Formula & Space group & System & Method & Remark & Result \\
\hline
amorphous Si96Ge4 oxide & - & - & ML-r2SCAN+rVV10 & a learned potential made the glass & gravimetric density 2.3 g/cm3 \\
hexagonal Pd$_4$Zn$_5$V$_4$Ti$_3$Sr & P6$_3$mc & - & ML-r²SCAN & - & unscreened plasma frequency 1.4 eV \\
monoclinic Hf$_3$Ca$_2$Sr$_4$Te$_{12}$ & P2$_1$ & (110) face & ML-r2SCAN+rVV10 & - & surface formation energy 0.5 J/m² \\
triclinic NiZn$_4$O$_5$ & P1 & - & ML-r2SCAN+U & - & average linear thermal expansion coefficient at 300 K 4 ppm/K \\
tetragonal GaSn$_2$AgSe$_4$ & I$\bar{4}$2m & - & ML-r2SCAN+rVV10 & - & estimated band-gap energy 0.6 eV \\
a-(HfO$_2$)$_{0.851}$(Al$_2$O$_3$)$_{0.064}$(TiO$_2$)$_{0.085}$ & - & - & ML-r2SCAN+rVV10 & a learned potential made the glass & gravimetric density 8.5 g/cm3 \\
Ca4CuPd4Au8 & Pmm2 & - & ML-r²SCAN & - & estimated band-gap energy 0.0 eV \\
Rh (001) in contact with ZnO (10$\bar{1}$0) & - & - & ML-r2SCAN+rVV10 with HSE06 band edges & - & E$_c$ − E$_F$ at the interface 0.4 eV \\